Estimates, from a fitted model

# ML-estimated formation enthalpy [eV/at.]
Ga1.67Fe0.33O3, -2.13
Ce2AgGe2, -0.76
cubic Li2Mg2Te3O12 (P2_13, #198), -1.80
Sm5Ir3, -0.67
Gd2BeI2Br6, -1.77
ZrCu2.3Ag2.7, -0.09
In3AsAu3, -0.17
CdSbBr5, -0.81
YbMn2, -0.10
Si3Sb4, 0.06
Cs5Cl9Pd2, -1.73
PrOH, -2.39
RbCl2Br, -1.22
Ni5Al3, -0.54
BeAs, -0.25
Zn6S5Br2, -1.01
LiTi, 0.07
NaSc2F7, -4.01
RbPb2Cl5, -1.50
Co0.98Mn0.02O2, -0.98
orthorhombic BiS0.43Se0.57I (Pnma, #62), -0.38
VPd2Ge, -0.41
YRu2, -0.26
Y5Li3, -0.02
Co2TiTl, -0.18
BaLi2Br2O7, -1.21
TmTi2, -0.05
B3P, -0.35
Cr1.48Lu0.52O3, -2.80
RbAsH2, -0.25
Sc2N3, -1.58
Ca2H3I, -0.95